Estimated by a model fitted to DFT

estimated HSE06 gives Be on Al's site next to N on O's site in alpha-Al2O3 in R-3c a binding energy of the complex for (Be_Al-N_O)²⁻ formed from Be_Al⁻ + N_O⁻ (energy cost of separating the pair) of -0.74 eV. estimated HSE06 gives the Be_Ga-V_P complex in GaP a binding energy of the complex for (Be_Ga-V_P)⁰ formed from Be_Ga⁻ + V_P⁺ (energy cost of separating the pair) of 0.83 eV. ML-estimated HSE06 gives N on S's site next to Sn on Mo's site in 2H-MoS2 in P63/mmc a binding energy of the complex for (N_S-Sn_Mo)⁻ formed from N_S⁰ + Sn_Mo⁻ (energy cost of separating the pair) of 0.47 eV. surrogate HSE06 gives the Br_N-P_N complex in GaN a binding energy of the complex for (Br_N-P_N)⁰ formed from Br_N⁰ + P_N⁰ (energy cost of separating the pair) of 0.13 eV.